Estimated by a model fitted to DFT

ML-HSE06 run on crystalline InGaZnO4, with Ga and Zn ordered in rows, one Ag atom in place of a host In atom immediately neighbouring the Sn-on-Ga substitution (remark: shallow levels aren't counted) finished: thermodynamic +1/0 level above the valence band = 0.48 eV
ML-predicted HSE06 run on rutile TiO2 (space group P42/mnm), Ga on Ti's site next to Ge on Ti's site (remark: shallow levels aren't counted) finished: energy of the +1/0 transition above the valence band top = 0.32 eV
ML-estimated HSE06 run on wurtzite ZnO, As on the O site paired with Cu in place of one Zn atom (remark: shallow levels aren't counted) finished: ε(+4/+3) − E_V = 0.02 eV
ML-HSE06 run on HfO2 (space group Pca21), Ca on Hf's site next to F on O's site (remark: shallow levels aren't counted) finished: -1/-3 thermodynamic level (from VBM) = 5.78 eV
ML-predicted HSE06 run on MgO (space group Fm-3m), Al_Mg-Fe_Mg complex (remark: shallow levels aren't counted) finished: thermodynamic 0/-1 level above the valence band = 6.38 eV
ML-predicted HSE06 run on rhombohedral LaAlO3, single Ge atom replacing La adjacent to one H atom in an interstitial position (remark: shallow levels aren't counted) finished: thermodynamic charge transition level (-2/-3) from the valence band = 5.21 eV
ML-HSE06 run on alpha-Al2O3 (space group R-3c), Ni on Al's site next to interstitial O (remark: shallow levels aren't counted) finished: (+2/+1) level measured from the valence band maximum = 0.44 eV
estimated HSE06 run on wurtzite BeO, Mo_Be-Na_i complex (remark: shallow levels aren't counted) finished: location of ε(-2/-3) above the valence band edge = 9.3 eV
ML-predicted HSE06 run on bulk hexagonal BN, extra, interstitial hydrogen atom next to a Ni_i interstitial (remark: shallow levels aren't counted) finished: transition level above valence band (0/-1) = 4.13 eV
ML-estimated HSE06 run on hexagonal La2O3 (space group P-3m1), nearest-neighbour pair of one Ag atom in place of a host La atom and substitutional Ga on the La site (remark: shallow levels aren't counted) finished: 0/-2 thermodynamic level (from VBM) = 1.3 eV
surrogate HSE06 run on zinc-blende ZnTe, Al_Zn-Na_i complex (remark: shallow levels aren't counted) finished: thermodynamic charge transition level (+2/0) from the valence band = 2.14 eV
estimated HSE06 hybrid DFT run on diamond cubic Si (space group Fd-3m), Bi on Si's site next to interstitial vanadium (V, which isn't a vacancy) (remark: shallow levels aren't counted) finished: transition level above valence band (+2/+1) = 0.57 eV
estimated HSE06 run on 4H-SiC, complex of a V_Si vacancy and interstitial iron (remark: shallow levels aren't counted) finished: ε(-1/-2) referenced to the valence band edge = 2.25 eV
ML-estimated HSE06 run on 2H-MoS2, nearest-neighbour configuration of one Se atom in place of a host S atom and Ni at a site normally held by Mo (remark: shallow levels aren't counted) finished: 0/-1 level, VBM-referenced = 0.5 eV
ML-HSE06 run on wurtzite GaN, F occupying one N site directly beside the Be_i defect (remark: shallow levels aren't counted) finished: ε(+4/+2) above the valence band maximum = 1.43 eV
ML-HSE06 run on cuprite Cu2O, potassium on the copper site next to a nitrogen interstitial (remark: shallow levels aren't counted) finished: +1/0 ionization level above the VBM = 0.54 eV
estimated HSE06 run on monoclinic ZrO2 (space group P21/c), Ge_Zr substitution paired with Mo in place of one Zr atom (remark: shallow levels aren't counted) finished: -2/-3 level, VBM-referenced = 4.84 eV
ML-predicted HSE06 run on hafnon, HfSiO4, Fe on Hf's site next to Zn on Hf's site (remark: shallow levels aren't counted) finished: transition level above valence band (-3/-4) = 4.98 eV
surrogate HSE06 run on zinc-blende GaAs (space group F-43m), Mn interstitial in the first coordination shell of an interstitial F atom (remark: shallow levels aren't counted) finished: 0/-1 level relative to the VBM = 1.23 eV
ML-estimated HSE06 run on β-Ga2O3, F in place of one O atom paired with Na on the Ga site (remark: shallow levels aren't counted) finished: +1/0 thermodynamic level (from VBM) = 0.8 eV
ML-HSE06 run on cubic Sc2O3 (space group Ia-3), complex of a single H interstitial and the Lu-on-Sc substitution at nearest-neighbour separation (remark: shallow levels aren't counted) finished: location of ε(+1/-1) above the valence band edge = 3.75 eV
ML-predicted HSE06 run on beta-Si3N4 (space group P63/m), 1NN complex of a single Se atom replacing N with the Si_i defect (remark: shallow levels aren't counted) finished: transition level above valence band (0/-1) = 3.71 eV
estimated HSE06 run on zinc-blende GaP, Cl on P's site next to interstitial Cu (remark: shallow levels aren't counted) finished: transition level above valence band (0/-1) = 1.96 eV
surrogate HSE06 run on bixbyite Y2O3, Fe at an interstitial site directly beside substitutional Si on the Y site (remark: shallow levels aren't counted) finished: energy of the +1/-1 transition above the valence band top = 4.51 eV